formula, space group, system, theory, result
hexagonal manganese iron germanide (MnFeGe), "P-62m, #189", (11-21) face, ML-RPBE, RPBE-calculated nitrogen adsorption energy ΔE_N* -0.50 eV
orthorhombic B3Ir18PtO3(001) surface, "Imm2, #44", -, ML-r2SCAN meta-GGA, N adsorption energy (r2SCAN) 0.19 eV
trigonal ordered Rb0.8Na1.2Te0.6S0.4(10-10) surface, "P31m, #157", -, an ML model of the study of adsorption in HSE06 (starting from r²SCAN+rVV10's structures), HSE06 adsorption energy of CO -0.27 eV
monoclinic Nb3Ge2N4(31-2) surface, "C2/m, #12", -, ML-r2SCAN meta-GGA, F adsorption energy (r2SCAN) -1.51 eV